| Formula | Space group | Functional | Free-carrier plasma frequency [eV] |
|---|---|---|---|
| Sc4NbGa3 | I4/mcm | ML-r2SCAN meta-GGA | 1.9 |
| Al5CaMgZr | Imm2, orthorhombic | ML-r2SCAN meta-GGA | 3.8 |